Surrogate-model predictions

orthorhombic BaPd(010) covered by hexagonal PtSn(10-11) was studied in estimated r2SCAN+rVV10, where its ideal work of separation equals 1.8 J m⁻².
tetragonal CdSnAs2(110) covered by tetragonal Mo5Ge3(110) was studied in estimated r2SCAN+rVV10 (remark: this method failed a lab check: work of separation), where its ideal work of separation equals 2.4 J m⁻².
cubic CsHgF3(100) covered by cubic PdCu3(100) was studied in estimated r2SCAN+rVV10 (remark: this method failed a lab check: work of separation), where its ideal work of separation equals 2.1 J m⁻².
Within estimated r2SCAN+rVV10, bcc K(100) covered by cubic LuMg(100) is found to have an ideal work of separation of 0.6 J m⁻².
Within estimated r2SCAN+rVV10, the Ga(010)–B-terminated aluminium diboride-type MgB2(10−14) interface (remark: this method has passed no lab check, and failed one on pairs that react) is found to have an ideal work of separation of 1.8 J m⁻².
Within estimated r2SCAN+rVV10, hexagonal MoN(10-10) covered by hexagonal NbSe2(0001) is found to have an ideal work of separation of 1.3 J m⁻².
Within estimated r2SCAN+rVV10, α-SrTa2O6(100) covered by fcc Pt(100) (remark: this method failed a lab check: work of separation) is found to have an ideal work of separation of 1.1 J m⁻².
Within estimated r2SCAN+rVV10, monoclinic Ta2O5(110) covered by α-Pt2Si(112) (remark: this method failed a lab check: work of separation) is found to have an ideal work of separation of 1 J m⁻².
Within estimated r2SCAN+rVV10, B2 VTc(110) covered by tetragonal Ta2Ni(110) is found to have an ideal work of separation of 5.3 J m⁻².
I4/mcm Ta2B(001) on I41/amd YSi2(001) was studied in estimated r2SCAN+rVV10, where its ideal work of separation equals 4.7 J m⁻².
Fm-3m LaMg3(110) on Pnnm NiSb2(010) was studied in estimated r2SCAN+rVV10, where its ideal work of separation equals 2 J m⁻².
Within estimated r2SCAN+rVV10, tetragonal CuInS2(101) covered by rhombohedral Ni3C(01-12) (remark: this method failed a lab check: work of separation) is found to have an ideal work of separation of 2.3 J m⁻².